Machine-learning estimates, not calculations

## BiGaO₃ (001)/PbSb₂O₆ (101̄2) interface
estimated r2SCAN+rVV10 results
work of separation: 1.3 J/m2